Estimated by a model fitted to DFT

| Crystal | Space group | Case | Theory | Remark | +3/+1 charge-state transition energy above the VBM [eV] |
|---|---|---|---|---|---|
| monoclinic HfO2 | P21/c | complex of a beryllium atom at an interstitial site and a copper interstitial | surrogate HSE06 | shallow levels aren't counted | 3.97 |